We used a machine-learned model to estimate what the named method would give for every value below; these are not calculations or measurements. Some random noise has been added.

With ML-estimated r²SCAN, the relaxed work of separation (impurity left on the energetically preferred surface) for the CuZn(110)/N-terminated TaN(0001) (tungsten carbide type) interface with 9.4 atoms of Cl per square nanometre (remark: not checked against measurements) is 0.2 J m⁻².
Result for an interface holding 7.0e14 atoms/cm² of H between Au(111) and delafossite-structured PdCoO2(01-12) (remark: not checked against measurements), ML-estimated r²SCAN level, relaxed work of separation (impurity left on the energetically preferred surface): about 1.0 J m⁻².
The ML-estimated r²SCAN result for the impurity-modified work of separation of the Ni(001)/ZrO2(101) (tetragonal zirconia type) interface after the addition of Mg at a dose of 1.3e15 cm^-2 (remark: not checked against measurements) is 0.7 J m⁻².
Note that the ML-estimated r²SCAN relaxed work of separation (impurity left on the energetically preferred surface) for orthorhombic perovskite-structured CaZrO3(001) coated with TiAl(101), with 9.8e14 N atoms per square centimetre at the boundary (remark: not checked against measurements) is 1.33 J m⁻².
Our ML-estimated r²SCAN estimate of the relaxed work of separation (cost per unit area of detaching the film, with the impurity on the more favourable face) for TiAl(101) on HfO2(-111) (baddeleyite type) with an amount of N equivalent to 0.90 ML where the two meet (remark: not checked against measurements) is about 1.3 J m⁻².
The predicted impurity-modified work of separation for Ca(001) deposited over a sheet density of 8.8e14 P atoms per cm² on aluminium diboride-structured ScB2(10-11) (remark: not checked against measurements), using ML-estimated r²SCAN, is 0.7 J m⁻².
As for orthorhombic perovskite-structured LaScO3(100) coated with NiAl(110), with Zr impurities at 4.4e14 cm⁻² at the boundary (remark: not checked against measurements), the work of adhesion (energy per area to part the interface into relaxed surfaces, leaving the impurity where the energy is lower) with ML-estimated r²SCAN comes out at 1.0 J m⁻².
We report the ML-estimated r²SCAN+rVV10 interfacial work of separation (both surfaces relaxed, impurity retained by the one that binds it more strongly) for Ca(001) in contact with B-terminated aluminium diboride-structured ZrB2(0001) across an interface containing 4.8 atoms of S per square nanometre (remark: this method has passed no lab check, and failed one on pairs that react) as 3.3 J m⁻².
Q: What is the ML-estimated r²SCAN+rVV10 work of separation for Ag(001) on ZrO2(001) (tetragonal zirconia type) with Cl at 3/4 monolayer coverage between them (remark: this method failed a lab check: a work of adhesion's change between two substrates)? A: 0.4 J m⁻².
When Cr(110) in contact with anti-CdI2-structured Ta2C(0001) across an interface containing B at 9.8 atoms per nm² (remark: this method has passed no lab check, and failed one on pairs that react) is treated with ML-estimated r²SCAN+rVV10, the work of separation (relaxed, with the impurity staying on whichever surface gives the lower energy) is 5.5 J m⁻².
The table lists the ML-estimated r²SCAN+rVV10 relaxed work of separation for the interface between Cu(111) and rutile-structured IrO2(101) containing N at a dose of 8.2e14 cm^-2 (remark: this method has passed no lab check, and failed one on pairs that react) as about 1.5 J m⁻².
The work of separation (relaxed separated slabs minus the joined interface, per unit area, with the impurity on its preferred side) obtained with ML-estimated r²SCAN+rVV10 for K(110) on calcium hexaboride-structured YB6(111) with an amount of N equivalent to 2.50 ML where the two meet (remark: this method has passed no lab check, and failed one on pairs that react) is 1.8 J m⁻².
Within the ML-estimated r²SCAN approximation, the interfacial work of separation (both surfaces relaxed, impurity retained by the one that binds it more strongly) for the Sc(0001)/TiSi-terminated Mn5Si3-structured Ti5Si3(0001) interface with 2.1e14 B atoms per square centimetre (remark: not checked against measurements) takes the value 3.4 J m⁻².
